# Output of a DFT surrogate

Crystal  Symmetry  System  Theory  Remark  Result
CuBS2(101)/WSe2(0001) interface  -  -  ML-r2SCAN+rVV10  this method failed a lab check  interface separation energy 0.42 J/m²
monoclinic MgSnP2O7  P2_1/c, #14  (001) facet  ML-r2SCAN  -  OOH adsorption energy (r2SCAN) 4.12 eV
In0.125Ga0.875P/ZnS0.375Se0.625 on GaAs(001)  -  -  ML-HSE06 with spin–orbit coupling  this method failed a lab check  valence band offset ΔEv (positive if lower in the second layer) 0.65 eV
Pb2MnO4  P42/mbc  (100) surface  ML-r2SCAN  -  ionization potential (IP) 4.30 eV